ML-DFT (r2SCAN) predicts that YNi$_2$SnP in #129 has a ΔE$_f$ of -0.80 eV atom⁻¹.

ML-DFT (r2SCAN) predicts that GeRuO4 in Cmmm has a ΔE$_f$ of -1.47 eV atom⁻¹.